Formula & Symmetry & Functional & Electron density of states mass [m_e] \\
\hline
C7H14CdN2O11As2 & P-1 & ML-r2SCAN+rVV10 & 8.3 \\